Calculated results with some random noise added

Task: estimate the approximate HSE06 result for the F-vacancy pair (F(O)–V(Si)) in zirconium silicate (space group I4₁/amd) (remark: F_O–v_Si(+1) can rearrange into a lower defect; the host may rearrange around F_O–v_Si(+1); F_O–v_Si can rearrange into a lower defect; v_Si(0) can rearrange into a lower defect; the host may rearrange around v_Si(0); v_Si can rearrange into a lower defect).
Answer: association energy ((F(O)–V(Si))⁺ formed from F(O)⁺ + V(Si)⁰, isolated defects minus complex) 2.37 eV

Task: estimate the approximate HSE06 result for an aluminum–oxygen divacancy (V(Al)–V(O)) in theta-aluminum oxide.
Answer: association energy ((V(Al)–V(O))⁰ formed from V(Al)²⁻ + V(O)²⁺, isolated defects minus complex) 3.31 eV

Task: estimate the approximate HSE06 result for Hf on In's site next to interstitial F in bixbyite In2O3 (space group Ia-3) (remark: Hf_In–F_i can rearrange into a lower defect; F_i can rearrange into a lower defect).
Answer: association energy (n-type limit, E_F = E_c, isolated defects minus complex) 0.85 eV

Task: estimate the approximate HSE06 result for the As-C pair (As(N)–C(Ga)) in gallium nitride (remark: As_N–C_Ga(+1) can rearrange into a lower defect; As_N–C_Ga can rearrange into a lower defect).
Answer: association energy (neutral defects, isolated defects minus complex) 2.39 eV